{"compound": "tetragonal FeCr3N2", "space_group": "P4/nmm, #129", "system": "neutral N monovacancy, μ_N at the N-rich limit", "method": "ML-DFT-r2SCAN", "defect formation energy [eV]": 1.7}
{"compound": "triclinic B5C3Se4", "space_group": "P-1, #2", "system": "neutral Se monovacancy, μ_Se at the Se-rich limit", "method": "ML-DFT-r2SCAN", "defect formation energy [eV]": 2.9}
{"compound": "Cr3SbTe6", "space_group": "C2", "system": "neutral Te vacancy, Te-rich", "method": "ML-r2SCAN+rVV10", "defect formation energy [eV]": 1.7}
{"compound": "tetragonal S5Ag2Bi", "space_group": "I4/mcm, #140", "system": "neutral Bi monovacancy, μ_Bi at the Bi-rich limit", "method": "ML-DFT-r2SCAN", "defect formation energy [eV]": 1.7}
{"compound": "cubic Rb3CrF6", "space_group": "Fm-3m, #225", "system": "neutral Cr monovacancy, μ_Cr at the Cr-rich limit", "method": "ML-r2SCAN+U", "defect formation energy [eV]": 10.3}
{"compound": "triclinic NiOsO3", "space_group": "P1, #1", "system": "neutral O monovacancy, μ_O at the O-rich limit", "method": "ML-DFT-r2SCAN", "defect formation energy [eV]": 3.7}
{"compound": "tetragonal Na2PdTiO4", "space_group": "I4/mmm, #139", "system": "neutral O monovacancy, μ_O at the O-rich limit", "method": "ML-DFT-r2SCAN", "defect formation energy [eV]": 2.8}
{"compound": "HfGe2N4", "space_group": "P-3m1", "system": "neutral N vacancy, N-rich", "method": "ML-DFT-r2SCAN", "defect formation energy [eV]": 2.0}
{"compound": "monoclinic AgTa6S9", "space_group": "P2_1/m, #11", "system": "neutral Ag monovacancy, μ_Ag at the Ag-rich limit", "method": "ML-r2SCAN+rVV10", "defect formation energy [eV]": 0.1}
{"compound": "cubic Ni3Ag6Mo7", "space_group": "P-43n, #218", "system": "neutral Mo monovacancy, μ_Mo at the Mo-rich limit", "method": "ML-r2SCAN+rVV10", "defect formation energy [eV]": 2.1}
{"compound": "triclinic CaBi4O7", "space_group": "P-1, #2", "system": "neutral Bi monovacancy, μ_Bi at the Bi-rich limit", "method": "ML-DFT-r2SCAN", "defect formation energy [eV]": 4.6}
{"compound": "ZnCo4S8", "space_group": "F-43m", "system": "neutral S vacancy, S-rich", "method": "ML-DFT-r2SCAN", "defect formation energy [eV]": 1.3}
{"compound": "CaO2", "space_group": "Pa-3", "system": "neutral O vacancy, O-rich", "method": "ML-DFT-r2SCAN", "defect formation energy [eV]": 1.0}
{"compound": "hexagonal CdNb4O11", "space_group": "P6_322, #182", "system": "neutral Nb monovacancy, μ_Nb at the Nb-rich limit", "method": "ML-DFT-r2SCAN", "defect formation energy [eV]": 14.2}
{"compound": "WMoSe4", "space_group": "Cmm2", "system": "neutral Se vacancy, Se-rich", "method": "ML-r2SCAN+rVV10", "defect formation energy [eV]": 3.0}
{"compound": "monoclinic AgCr2S4", "space_group": "C2/m, #12", "system": "neutral S monovacancy, μ_S at the S-rich limit", "method": "ML-DFT-r2SCAN", "defect formation energy [eV]": 1.2}
{"compound": "orthorhombic LiVO(MnO4)", "space_group": "Pnma, #62", "system": "neutral O monovacancy, μ_O at the O-rich limit", "method": "ML-r2SCAN+U", "defect formation energy [eV]": 1.9}
{"compound": "orthorhombic HfV2B4", "space_group": "Immm, #71", "system": "neutral B monovacancy, μ_B at the B-rich limit", "method": "ML-DFT-r2SCAN", "defect formation energy [eV]": 2.9}
{"compound": "orthorhombic Gd4Ga3Ir5Au6", "space_group": "Pmm2, #25", "system": "neutral Gd monovacancy, μ_Gd at the Gd-rich limit", "method": "ML-DFT-r2SCAN", "defect formation energy [eV]": 4.2}
{"compound": "monoclinic In24Ga16Cu3Sn3", "space_group": "Pm, #6", "system": "neutral Ga monovacancy, μ_Ga at the Ga-rich limit", "method": "ML-DFT-r2SCAN", "defect formation energy [eV]": 0.0}
{"compound": "Li2BiTaO6", "space_group": "Pc", "system": "neutral Ta vacancy, Ta-rich", "method": "ML-DFT-r2SCAN", "defect formation energy [eV]": 14.7}
{"compound": "tetragonal SrFe2P4", "space_group": "I4/mmm, #139", "system": "neutral P monovacancy, μ_P at the P-rich limit", "method": "ML-DFT-r2SCAN", "defect formation energy [eV]": 1.7}
{"compound": "monoclinic CoTi(SO4)3", "space_group": "Cc, #9", "system": "neutral S monovacancy, μ_S at the S-rich limit", "method": "ML-r2SCAN+U", "defect formation energy [eV]": 8.0}
{"compound": "FeCo4S8", "space_group": "C2/m", "system": "neutral Co vacancy, Co-rich", "method": "ML-DFT-r2SCAN", "defect formation energy [eV]": 2.3}